Surrogate-model predictions for known or invented materials

We ran ML-r²SCAN+rVV10 on the (100) surface of Ag2SiTe2O in Cmc21 and found that its IP is 5.1 eV.